Surrogate-model predictions

ML-estimated HSE06 run on wurtzite BeO, H interstitial defect neighboring a Na interstitial defect finished: binding energy (positive if they attract) (between neutral defects) = 5.25 eV
surrogate r2SCAN run on β-Si3N4 [P63/m], diffusion of interstitial Sb, +3 charge state finished: migration barrier = 0.34 eV
estimated r2SCAN run on diamond-cubic C [Fd-3m], diffusion of interstitial As, -1 charge state finished: migration barrier = 5 eV
ML-estimated HSE06 run on HfZrO4 [Pc], As substitutional on Zr neighboring a Sc substitutional on Zr, ordered alloy finished: binding energy (positive if they attract) (As_Zr(+1) + Sc_Zr(-1) → As_Zr–Sc_Zr(0)) = 0.29 eV
estimated HSE06 run on 2H-MoS2 [P63/mmc], O substitutional on S neighboring a C interstitial defect finished: binding energy (positive if they attract) (O_S(0) + C_i(+2) → O_S–C_i(+2)) = 0.93 eV
ML-estimated r2SCAN run on Al2O3 [R-3c], Cd migration by the vacancy mechanism, corundum, on Al's site, paired with a vacancy of Al, charge -4 finished: migration barrier = 2.49 eV
estimated r2SCAN run on diamond-cubic Si [Fd-3m], diffusion of interstitial Ta, -1 charge state finished: migration barrier = 2.32 eV
ML-predicted HSE06 run on wurtzite GaN [P63mc], Y substitutional on Ga neighboring a N self-interstitial finished: binding energy (positive if they attract) (Y_Ga(0) + N_i(0) → Y_Ga–N_i(0)) = 0.32 eV
ML-predicted r2SCAN run on cuprite Cu2O [Pn-3m], diffusion of interstitial Pd, +1 charge state finished: migration barrier = 0.61 eV
ML-HSE06 run on 4H-SiC, Be substitutional on Si neighboring a Sc substitutional on C (remark: shallow levels aren't counted) finished: transition level above valence band (+2/+1) = 0.33 eV
surrogate HSE06 run on MgO [Fm-3m], Te on O's site next to Zn on Mg's site (remark: shallow levels aren't counted) finished: transition level above valence band (0/-1) = 6.25 eV
estimated HSE06 run on α-quartz SiO2 [P3221], Ag on Si's site next to interstitial H finished: binding energy (positive if they attract) (Ag_Si(-3) + H_i(+1) → Ag_Si–H_i(-2)) = 4.09 eV
ML-HSE06 run on h-BN, Re substitutional on B neighboring a Mn interstitial defect (remark: shallow levels aren't counted) finished: transition level below conduction band (+1/0) = 2.54 eV
ML-estimated HSE06 run on CuAu-I ordered InGaAs2, Be substitutional on In neighboring a H interstitial defect, ordered alloy finished: binding energy (positive if they attract) (Fermi level at the conduction band's bottom) = 0.75 eV
ML-HSE06 run on m-HfO2, Sc substitutional on Hf neighboring a N interstitial defect finished: binding energy (positive if they attract) (Sc_Hf(-1) + N_i(+3) → Sc_Hf–N_i(+2)) = 1.4 eV
estimated HSE06 run on bixbyite Sc2O3 [Ia-3], diffusion of interstitial B, +1 charge state finished: migration barrier = 1.91 eV
surrogate HSE06 run on rutile TiO2, La substitutional on Ti neighboring a N substitutional on O finished: binding energy (positive if they attract) (La_Ti(-1) + N_O(+5) → La_Ti–N_O(+4)) = 0.53 eV
ML-HSE06 run on rhombohedral YOF [R-3m], diffusion of interstitial As, +1 charge state finished: migration barrier = 1.48 eV
estimated HSE06 run on HfSiO4 [I41/amd], Cu substitutional on Si neighboring a P substitutional on Hf (remark: shallow levels aren't counted) finished: transition level above valence band (0/-1) = 1.96 eV
estimated HSE06 run on rhombohedral perovskite LaAlO3, Fe substitutional on Al neighboring a La self-interstitial finished: binding energy (positive if they attract) (between neutral defects) = 2.94 eV
ML-estimated HSE06 run on bixbyite In2O3 [Ia-3], Cl substitutional on O neighboring a Te substitutional on O (remark: shallow levels aren't counted) finished: transition level above valence band (+3/+1) = 1.08 eV
estimated HSE06 run on cubic BAs [F-43m], Sb substitutional on B neighboring a Fe interstitial defect (remark: shallow levels aren't counted) finished: transition level above valence band (+2/+1) = 0.97 eV
ML-estimated HSE06 run on wurtzite ZnO [P63mc], H interstitial defect neighboring a Li interstitial defect finished: binding energy (positive if they attract) (H_i(+1) + Li_i(+1) → H_i–Li_i(+2)) = -0.34 eV
ML-HSE06 run on wurtzite AlN, Ca substitutional on Al neighboring a Sn substitutional on Al finished: binding energy (positive if they attract) (Ca_Al(-1) + Sn_Al(-1) → Ca_Al–Sn_Al(-2)) = -0.23 eV
estimated HSE06 run on rutile GeO2 [P42/mnm], C substitutional on Ge neighboring a Ge self-interstitial finished: binding energy (positive if they attract) (C_Ge(0) + Ge_i(+2) → C_Ge–Ge_i(+2)) = 3.21 eV
estimated HSE06 run on ZB GaAs, La substitutional on Ga neighboring a S substitutional on As finished: binding energy (positive if they attract) (La_Ga(0) + S_As(+1) → La_Ga–S_As(+1)) = 0.37 eV
estimated HSE06 run on β-Ga2O3, In substitutional on Ga neighboring a Cr interstitial defect (remark: shallow levels aren't counted) finished: transition level above valence band (+2/+1) = 2.72 eV
ML-predicted r2SCAN run on zinc blende ZnS [F-43m], vacancy-assisted diffusion of substitutional Re on Zn sites, -2 charge state finished: migration barrier = 1.7 eV
ML-HSE06 run on zinc-blende InP [F-43m], P on In's site next to Zr on In's site finished: binding energy (positive if they attract) (P_In(0) + Zr_In(+1) → P_In–Zr_In(+1)) = 0.29 eV
surrogate HSE06 run on zinc blende CdTe, Cl substitutional on Te neighboring a Zn substitutional on Cd finished: binding energy (positive if they attract) (between neutral defects) = 0.06 eV
estimated HSE06 run on baddeleyite (ZrO2), Ga substitutional on Zr neighboring a Na interstitial defect finished: binding energy (positive if they attract) (Fermi level at the host's own trapped hole's level) = 0.39 eV
estimated HSE06 run on ZnTe [F-43m], Cl substitutional on Te neighboring a Nb substitutional on Zn finished: binding energy (positive if they attract) (Cl_Te(+1) + Nb_Zn(0) → Cl_Te–Nb_Zn(+1)) = 0.46 eV